ML-r2SCAN+rVV10 with HSE06 band edges gives rhombohedral Sb2TeSe2(0001) with a hexagonal Ti2AlC(0001) overlayer (remark: this method failed a lab check) a ΦBn of -0.2 eV.
ML-r2SCAN+rVV10 with HSE06 band edges gives trigonal Cs2PtC2(10-10) with an orthorhombic FeAl6(100) overlayer (remark: this method failed a lab check) a ΦBn of 0.9 eV.
ML-r2SCAN+rVV10 with HSE06 band edges gives orthorhombic SrV2O6(100) with a hexagonal Ru(10-11) overlayer (remark: this method failed a lab check) a ΦBn of 0.5 eV.
ML-r2SCAN+rVV10 with HSE06 band edges gives cubic GaP(110) with a hexagonal LaZn5(10-10) overlayer (remark: this method failed a lab check) a ΦBn of 1.2 eV.